## In0.3125Ga0.6875As0.25Sb0.75/In0.625Al0.375As on GaAs(110)
ML-HSE06+SOC results
estimated E_g(In₀.₆₂₅Al₀.₃₇₅As): 1.11 eV

## ordered Sr₀.₅Ca₀.₅Se₀.₅S₀.₅ (space group Cc, monoclinic)
ML-HSE06 results
estimated direct gap E_g^dir: 3.57 eV

## Na₄HgTe₂ (space group P4/mmm, tetragonal)
ML-r2SCAN results
volume per atom: 30.7 A^3/atom

## Ag2GeTeO6 (space group R3)
ML-HSE06 results
birefringence: 0.038